These calculated values have been blurred a little, so none is exact.

This section concerns the interface between a-Sc0.6La0.4O1.5 and MoS2 monolayer (remark: a learned potential made the glass; this method failed its lab check), whose hole injection barrier in approximate r2SCAN with hybrid band edges is -0.2 eV.
When a Hf2Si/Ge(001) Schottky contact is treated with approximate r2SCAN with HSE06 band edges, the p-SBH is 0.43 eV.
The hole injection barrier that approximate r2SCAN with hybrid band edges, after melting in r2SCAN assigns to amorphous Mg0.6Hf0.4O1.4 on InP (remark: this method failed its lab check) is about 2.0 eV.
According to approximate r2SCAN with hybrid band edges, the hole injection barrier for amorphous Si0.9P0.1O2.05 on 4H-SiC (remark: a learned potential made the glass) equals 2.55 eV.
The entry for cubic VH2(110) deposited on tetragonal Sr2ZnN2(001) (remark: this method failed a lab check: a barrier's change between two metals on one substrate) records the approximate r2SCAN+rVV10 with HSE06 band edges p-SBH as 1.31 eV.
Method: approximate r2SCAN with hybrid band edges; property: hole injection barrier; structure: the interface between a-La0.7Nb0.3O1.8 and MoS2 monolayer (remark: a learned potential made the glass; this method failed its lab check); value: about 0.51 eV.
Next is a V3Rh/AlGaAs2(001) Schottky contact (remark: this method failed its lab check), where approximate r2SCAN with HSE06 band edges puts the p-SBH at 0.7 eV.
Note that the approximate r2SCAN with HSE06 band edges p-SBH for the Pt3Al/a-SiO2 interface (remark: a learned potential made the glass; doubtful) is about 4.34 eV.
